Formula & Method & Remark & Conduction band offset (insulator relative to the semiconductor) [eV] \\
\hline
amorphous Al0.6Ca0.4O1.11N0.12 on GaN & ML-r2SCAN with hybrid band edges & a learned potential made the glass; this method failed a lab check & 1.86 \\
amorphous SixTi1−xO2 (x = 0.8) gate dielectric on GaN & ML-r2SCAN with hybrid band edges & a learned potential made the glass; this method failed a lab check & 2.43 \\